Calculated results with some random noise added

compound & system & theory & binding energy (positive if they attract) (Fermi level at mid-gap) [eV] \\
\hline
α-Al2O3 & La_Al substitution next to substitutional Mg on the Al sublattice & approximate HSE06 & 0.12 \\